Task: estimate the ML-DFT (r2SCAN) result for orthorhombic As₄CeIr₂Rh₂ [Cmmm, #65].
Answer: energy of formation -0.69 eV/atom

Q: What does ML-DFT (r2SCAN) give for rhombohedral Gd₂O₂S [R3̄c, #167] (remark: without LO-TO splitting)?
A: The top optical phonon is 477 cm-1.

Q: What does ML-r2SCAN+rVV10 with HSE06 band edges give for Amm2 BaTiO₃(010) on F4̄3m GaSb(110)?
A: The valence offset (film less substrate) is -3.51 eV.

Q: What does ML-DFT (r2SCAN) give for PtSi on Ge(110)?
A: The interface energy is 0.63 J/m².

Task: estimate the ML-r2SCAN and HSE06 result for InPaO4 [Cmc21].
Answer: static permittivity 17.5

Task: estimate the ML-DFT (r2SCAN) result for a (001)-oriented surface of orthorhombic BiSnY₂ [Cmcm, #63].
Answer: surface energy 0.74 J/m2

Task: estimate the ML-r2SCAN+rVV10 result for triclinic Ba₃BiO₁₀SrTaTi [P1̄, #2].
Answer: mean electron mass 0.91 m_e

Q: What does ML-HSE06+SOC give for the interface of InGaAs (In content 87.5%) with Hg₀.₀₆₂₅Mg₀.₉₃₇₅S₀.₆₈₇₅Te₀.₃₁₂₅ on In₀.₉₃₇₅Ga₀.₀₆₂₅P(001) (remark: this method failed a lab check)?
A: The electron barrier from the first layer into the second is 1.09 eV.

Task: estimate the ML-hybrid DFT (HSE06) result for Sn_Ga in orthorhombic F₅GaMg [C222₁, #20] (remark: further charges may be stable).
Answer: transition level above valence band (0/-1) 6.42 eV

Q: What does ML-DFT (r2SCAN) give for a (010)-oriented surface of monoclinic FGdO₃Ti [Pm, #6]?
A: The surface energy is 0.94 J/m2.

Q: What does an ML model of a learned potential give for amorphous Se₀.₄As₀.₂₇Ga₀.₂₁Te₀.₁₂?
A: The density is 4.70 g/cm³.

Task: estimate the ML-DFT (r2SCAN) result for tetragonal Ag₂BGaS₄ [I4̄, #82] (evaluated at temperature T = 300 K).
Answer: isotopically pure lattice thermal conductivity 0.94 W/(m K)